ML-r2SCAN predicts that ReTc2Si (space group P4/mmm) has a Q_LSP (−ε′/ε″) at 633 nm of 0.01.
ML-r2SCAN predicts that Hf2Ti9SnC8 (space group P21/c) has a Q_LSP (−ε′/ε″) at 633 nm of 0.00.
ML-r2SCAN+rVV10 predicts that BaPd4Sn12 (space group Im-3) has a Q_LSP (−ε′/ε″) at 633 nm of 0.26.
ML-r2SCAN predicts that Mg4In3Cu2 (space group P2/c) has a Q_LSP (−ε′/ε″) at 633 nm of 0.98.
ML-r2SCAN+rVV10 gives ErLu2Ni6As6 (space group I4/mmm) a Q_LSP (−ε′/ε″) at 633 nm of 0.07.
ML-r2SCAN gives ZrSi4 (space group Cmcm) a Q_LSP (−ε′/ε″) at 633 nm of 0.03.
ML-r2SCAN predicts that Ba5Rh2Au (space group I4/mcm) has a Q_LSP (−ε′/ε″) at 633 nm of 0.08.
ML-r2SCAN predicts that La2Au3Zn4Ga (space group P-4m2) has a Q_LSP (−ε′/ε″) at 633 nm of 0.55.